{"compound": "amorphous Ge23S41Se36", "method": "ML-r2SCAN+rVV10", "remark": "a learned potential made the glass", "per-atom formation energy [eV/atom]": -0.15}
{"compound": "MgMnRuGa(110) slab", "space_group": "F-43m, No. 216", "method": "ML-DFT-r2SCAN", "surface energy γ [J/m²]": 1.36}
{"compound": "CoTi2NbO8", "space_group": "Cmmm", "method": "ML-r2SCAN+U", "hole effective mass m_h* [m_0]": 2.14}
{"compound": "CaMgGaTaO6", "space_group": "Pc, No. 7", "system": "Mg–Ta antisite pair, charge: 0", "method": "ML-DFT-r2SCAN", "antisite pair formation energy (nearby sites) [eV]": 1.22}
{"compound": "Sr5Mo8", "space_group": "C2/m", "method": "ML-r2SCAN+rVV10", "estimated band gap E_g [eV]": 0.00}
{"compound": "FeCo2B3", "space_group": "Pnma, No. 62", "method": "ML-DFT-r2SCAN", "bulk modulus B_0 [GPa]": 284}
{"compound": "ScZr2Ta3C6", "space_group": "C2/m, No. 12", "method": "ML-DFT-r2SCAN", "bare plasma frequency ω_pl [eV]": 5.29}
{"compound": "WSi2N4 monolayer supported on TiN(100)", "method": "ML-r2SCAN+rVV10 with HSE06 band edges", "remark": "this method failed a lab check", "E_c − E_F at the interface [eV]": 0.08}
{"compound": "IrGe–3C-SiC(110) interface", "method": "ML-DFT-r2SCAN", "γ_int [J/m²]": 1.59}
{"compound": "Be(0001) [P6_3/mmc] on Zr2N2S(0001) [P6_3/mmc]", "method": "ML-r2SCAN+rVV10 with HSE06 band edges", "remark": "this method failed a lab check", "E_c − E_F at the interface [eV]": -0.16}
{"compound": "MgSi2O5", "space_group": "Ccc2, No. 37", "system": "at a temperature of 300 K", "method": "ML-r2SCAN+U", "lattice thermal conductivity without isotope scattering [W m-1 K-1]": 4.8}
{"compound": "TiAl(101) on YOF(0001) (rhombohedral oxyfluoride structure)", "method": "ML-r2SCAN+rVV10", "remark": "this method failed a lab check", "interfacial work of separation [J/m²]": 0.54}
{"compound": "CsMnInBr4", "space_group": "P21/m", "method": "ML-r2SCAN+U+rVV10", "effective mass of electrons [m_0]": 1.01}
{"compound": "F-43m ZnTe(110) on Fm-3m LiH(100)", "method": "ML-r2SCAN+rVV10", "remark": "this method failed a lab check", "interfacial work of separation [J/m²]": 0.20}
{"compound": "amorphous Al61Si24Hf15 oxynitride with 39% N", "method": "ML-r2SCAN+rVV10", "remark": "a learned potential made the glass", "per-atom formation energy [eV/atom]": -2.43}
{"compound": "a-Si0.68Na0.23Te0.09O1.655", "method": "ML-r2SCAN with HSE06's shift", "remark": "a learned potential made the glass; this method failed a lab check", "estimated Tauc optical gap [eV]": 4.90}